Approximate values: calculated results with some random noise added.

The approximate r2SCAN meta-GGA result for the segregation energy at the deepest site of a solid solution of copper in tungsten at a temperature of 450 K is about -1.87 eV.
Checked the approximate r2SCAN meta-GGA energy relative to the main interface site (as an interstitial, in the interface) for the Si/Si0.75Ge0.25(001) heterojunction with Cu incorporated interstitially at the interface (1.66 × 10¹⁴ atoms per square centimeter) (remark: the alloy is an ordered stand-in) and got 0.0 eV.
For In_Ge or In_Si at the Si0.5Ge0.5/Si(111) interface (0.65 × 10¹⁴ atoms per square centimeter) (remark: the alloy is an ordered stand-in), approximate r2SCAN meta-GGA gives the segregation energy (from the interior of Si0.5Ge0.5) as 0.0 eV.
What does approximate r²SCAN (VASP, relaxed, k points: 4, spin orbit: False) give for the segregation energy from the bulk of Sb for Si in plane 2 (site 1, with 4 Si as neighbours) at a contact of amorphous Pt0.50Si0.50 on Si, sample 4? -1.0 eV.
Within approximate r²SCAN+rVV10, the work of separation for VN(100)/ScPd3(100) comes to about 2.65 J/m².
System: F on O's site next to a vacancy of N in Si2N2O (Cmc21) (remark: F_O–v_N(0) can rearrange into a lower defect; F_O–v_N can rearrange into a lower defect); functional: approximate HSE06 hybrid DFT; transition level below conduction band (+2/0): about 4.12 eV.
Using approximate r²SCAN+rVV10 with HSE06 band edges, we find that the valence offset (film less substrate) for Ba3V2O8(01-12) with a LaFeO3(001) overlayer is about 1.65 eV.
